# Machine-learning estimates for real and hypothetical materials (not simulated directly)

| formula | symmetry | method | result |
|---|---|---|---|
| tetragonal AgPuSr | I4₁md, #109 | ML-r²SCAN | bandwidth of hyperbolic dispersion 0.000 eV |
| monoclinic O₃PS₂Sn₆ | C2/m, #12 | ML-r2SCAN+rVV10 | D(EF) with spin-orbit interaction 0.213 per eV per atom |
| monoclinic La₂Mn₃Pb₂Sr₄Zn₂ | C2/m, #12 | ML-r²SCAN | worst-axis resistivity scaling figure of merit ρ0 × λ 133 ×10⁻¹⁶ Ω m² |
| tetragonal LiO₂Sc₃Te₂ | P4̄m2, #115 | ML-r2SCAN+rVV10 | cell volume per atom 17.6 A^3/atom |
| monoclinic Au₄Sb₂Sr₃ | C2/m, #12 | ML-r²SCAN | maximum plasma energy ħω_p 4.38 eV |
| Hf4AuPdC2 | P-6m2 | ML-r²SCAN | bare Drude plasma energy 3.68 eV |
| HfW₂(100) (Fd3̄m)/LaS(100) (Fm3̄m) junction | - | ML-r2SCAN+rVV10 | work function of HfW₂ minus that of LaS 2.13 eV |
| monoclinic ClGdNa₂O₆ | P2₁/c, #14 | ML-r²SCAN | predicted direct gap Eg^dir 3.91 eV |